Estimates for ideal, clean interfaces

compound & functional & W_sep [J m-2] \\
\hline
SrSnO3(010) with a Bi2SiO5(110) overlayer & ML-r2SCAN+rVV10 & 1.31 \\